ML-r2SCAN and r2SCAN+rVV10 predicts that monoclinic Rb$_2$Hg$_3$I$_8$·H$_2$O [Cm] has an ε$_{inf}$ of 4.3.

an ML model of the study of adsorption in HSE06 (starting from r2SCAN's structures) predicts that a (116) slab of tetragonal NaCuSe [I4$_1$md] has a HSE06 adsorption energy of CO of -0.6 eV.

ML-r2SCAN gives triclinic Ba$_2$La$_3$Ga$_8$Sn$_2$Au$_3$ [P1] a formation enthalpy of -0.7 eV atom⁻¹.

ML-r2SCAN gives a-CoYP (atomic ratio Co:Y:P = 56:24:20) (remark: a learned potential made the glass; the modulus is about 15% above a fully relaxed glass's) a modulus of elasticity in tension of 109 GPa.

ML-r2SCAN predicts that La2Gd4W9O36 [P-1] has a shear modulus of 35 GPa.

ML-r2SCAN with HSE06 band edges predicts that Sr5Ge3 on GaN(10-10) (remark: this method failed a lab check) has an n-type barrier height of 1.1 eV.

ML-r2SCAN predicts that tetragonal LiTa$_3$Os$_4$ [P4/mmm] has a plasma energy of 3.5 eV.

ML-r2SCAN gives Ta2C on Ge(110) an interface energy of 1.3 J m⁻².